Properties predicted by machine learning for real and hypothetical materials (not calculations):

1. ZnCdAlZr₂N₅ [P2₁]: ML-HSE06 hybrid DFT estimated band gap E_g 3.13 eV